Machine-learning estimates for materials that may not exist:

the Nb6VSn(1 1 1) surface in Pm-3 was studied in ML-r2SCAN meta-GGA, where its WF equals 3.77 eV.